A fitted model's guesses for known or invented materials (not first-principles results):

orthorhombic CeY₂Ti₁₀Ge₅Ru (Cmmm) by ML-r2SCAN meta-GGA => ħω_p 1.98 eV
tetragonal MnRuIr₂ (P4/mmm) by ML-r2SCAN meta-GGA => ħω_p 5.74 eV
tetragonal Y₃Cu₂Ag (P4/mmm) by ML-r2SCAN meta-GGA => ħω_p 4.88 eV
orthorhombic YRh₂AlC (Cmcm) by ML-r2SCAN meta-GGA => ħω_p 3.79 eV
La3YTcNiIr2 (C2/m) by ML-r2SCAN meta-GGA => ħω_p 2.58 eV
tetragonal Ti₂MnNiIr₂Ga₂ (P4̄m2) by ML-r2SCAN meta-GGA => ħω_p 2.70 eV
MoPd6Ag (P4/mmm) by ML-r2SCAN meta-GGA => ħω_p 3.34 eV
tetragonal Rb₂Sn₃Sb₃Se₅O₆ (P4) by ML-r2SCAN meta-GGA => plasma energy ħω_p (r2SCAN) 1.40 eV
tetragonal Lu₇ScAl₂₄Ga₈Cu₈ (P4/mmm) by ML-r2SCAN, from the Fermi surface => average plasma frequency 3.45 eV
tetragonal ScMn₂Co₄Ga (P4/mmm) by ML-r2SCAN meta-GGA => ħω_p 2.68 eV
trigonal Ba₂Pd₁₂Ga₇ (P3̄) by ML-r2SCAN meta-GGA => ħω_p 3.16 eV
orthorhombic CaHfCu₂Ag₁₁Pd₁₄ (Cmm2) by ML-r2SCAN meta-GGA => ħω_p 4.40 eV